Machine-learning estimates for real and hypothetical materials

[ML-r2SCAN] Cu5BiTe6 (C2/m): free-carrier plasma frequency = 3.7 eV
[ML-r2SCAN] LaIr2 on a GaAs(110) substrate: energy per unit interface area = 0.2 J m⁻²
[ML-r2SCAN] La3Si7Pd2W (I41md) (remark: without LO-TO splitting): highest-frequency Γ mode without LO–TO splitting = 395 cm^-1
[ML-HSE06] BaLi3NpO6 (111) (C2/c), from the bulk band edges: VBM depth below vacuum = 6.3 eV
[ML-r2SCAN] TiRuGa (P-62m), ruthenium–titanium anti-site defect pair, charge: 0: defect formation energy E_form of a closely spaced antisite pair = 1.8 eV
[ML-r2SCAN] glassy Ge0.87Al0.13OxNy (N/(N+O) = 0.05) (remark: a learned potential made the glass): estimated bandgap energy with band tails included = 3.3 eV
[ML-r2SCAN] Zr3Sr/HfSiO4 interface (remark: a learned potential made the glass): W_sep (unrelaxed) = 2.4 J m⁻²
[ML-r²SCAN with HSE06's shift] glassy Si0.8Y0.11Al0.09O1.9 (remark: a learned potential made the glass; this method failed a lab check): estimated Tauc bandgap E_g = 6.7 eV
[an ML model of a learned potential] amorphous As47Ta34Mg19 oxide: density = 5.0 g cm⁻³
[ML-r²SCAN+U] SrMg8CuO10 (I4/m): shear modulus G = 99 GPa
[ML-r2SCAN] Tc3Sr on amorphous Al2O3 with 4.5 O/nm² between them (remark: a learned potential made the glass): W_sep (unrelaxed) = 2.3 J m⁻²
[ML-r2SCAN] AgGa3P2S2 (P-4m2): electronic contribution to the dielectric constant from r2SCAN = 7.8